{"formula": "RbBiSnTe3", "sg": "P2_1", "xc": "ML-r2SCAN + SOC", "valence spin splitting [meV]": 89.58}
{"formula": "RaSc2PtO5", "sg": "P4/mbm", "xc": "ML-r2SCAN + SOC", "valence spin splitting [meV]": 0.00}
{"formula": "LuCuHfS4", "sg": "P4_122", "xc": "ML-r2SCAN + SOC", "valence spin splitting [meV]": 0.00}
{"formula": "C28H30N4Hf2S2", "sg": "P-1", "xc": "ML-r2SCAN + SOC", "valence spin splitting [meV]": 0.00}
{"formula": "Sb2SnO5", "sg": "C2/m", "xc": "ML-r2SCAN + SOC", "valence spin splitting [meV]": 0.00}
{"formula": "malayaite (CaSnSiO5)", "xc": "ML-r2SCAN + SOC", "valence spin splitting [meV]": 0.00}
{"formula": "CsFe(CO)3(CN)3", "sg": "P-1", "xc": "ML-r2SCAN + SOC", "valence spin splitting [meV]": 0.00}
{"formula": "RbTc12Br25", "sg": "P-1", "xc": "ML-r2SCAN + SOC", "valence spin splitting [meV]": 0.00}
{"formula": "B18H14AuCl2PS", "sg": "P-1", "xc": "ML-r2SCAN + SOC", "valence spin splitting [meV]": 0.00}
{"formula": "Cs2Na2CeS4", "sg": "C2/m", "xc": "ML-r2SCAN + SOC", "valence spin splitting [meV]": 0.00}
{"formula": "B4Bi2O9", "sg": "P1", "xc": "ML-r2SCAN + SOC", "valence spin splitting [meV]": 9.68}
{"formula": "Sc2Te2Mo2O13", "sg": "P-1", "xc": "ML-r2SCAN + SOC", "valence spin splitting [meV]": 0.00}
{"formula": "Tl3Fe2PaS6", "sg": "C2/m", "xc": "ML-r2SCAN + SOC", "valence spin splitting [meV]": 0.00}
{"formula": "NaLiCa2Rh2Cl12", "sg": "P312", "xc": "ML-r2SCAN + SOC", "valence spin splitting [meV]": 4.98}
{"formula": "Nb3O7F", "sg": "Pnma", "xc": "ML-r2SCAN + SOC", "valence spin splitting [meV]": 0.00}
{"formula": "RbGaH4", "sg": "Pnma", "xc": "ML-r2SCAN + SOC", "valence spin splitting [meV]": 0.00}
{"formula": "Li4Sr3(CO3)4(OH)2", "sg": "P2_1/c", "xc": "ML-r2SCAN + SOC", "valence spin splitting [meV]": 0.00}
{"formula": "Rb5NbS4F2", "sg": "Amm2", "xc": "ML-r2SCAN + SOC", "valence spin splitting [meV]": 0.09}
{"formula": "Ba5NaGePO9", "sg": "P1", "xc": "ML-r2SCAN + SOC", "valence spin splitting [meV]": 0.13}
{"formula": "MgAl2SnP4", "sg": "I-4", "xc": "ML-r2SCAN + SOC", "valence spin splitting [meV]": 0.02}
{"formula": "NaZnBrF2", "sg": "Cmcm", "xc": "ML-r2SCAN + SOC", "valence spin splitting [meV]": 0.00}
{"formula": "YTi2In2IO12", "sg": "Cmmm", "xc": "ML-r2SCAN + SOC", "valence spin splitting [meV]": 0.00}
{"formula": "MgZn2S3O6", "sg": "P2_1/c", "xc": "ML-r2SCAN + SOC", "valence spin splitting [meV]": 0.00}
{"formula": "C10H6Pd2S3", "sg": "P2_1", "xc": "ML-r2SCAN + SOC", "valence spin splitting [meV]": 7.48}
{"formula": "SrMg2Br6", "sg": "P-31m", "xc": "ML-r2SCAN + SOC", "valence spin splitting [meV]": 0.00}
{"formula": "C28H24Pd2S2", "sg": "P-1", "xc": "ML-r2SCAN + SOC", "valence spin splitting [meV]": 0.00}
{"formula": "CsLiF2", "sg": "I4/mcm", "xc": "ML-r2SCAN + SOC", "valence spin splitting [meV]": 0.00}
{"formula": "C10H6N2S3", "sg": "P21", "xc": "ML-r2SCAN + SOC", "valence spin splitting [meV]": 0.02}
{"formula": "K2BSO4F3", "sg": "C2/m", "xc": "ML-r2SCAN + SOC", "valence spin splitting [meV]": 0.00}
{"formula": "Zr3O5(O2)", "sg": "Fddd", "xc": "ML-r2SCAN + SOC", "valence spin splitting [meV]": 0.00}
{"formula": "GaTiAsO6", "sg": "Cc", "xc": "ML-r2SCAN + SOC", "valence spin splitting [meV]": 0.00}
{"formula": "CsLaBe2F8", "sg": "R-3", "xc": "ML-r2SCAN + SOC", "valence spin splitting [meV]": 0.00}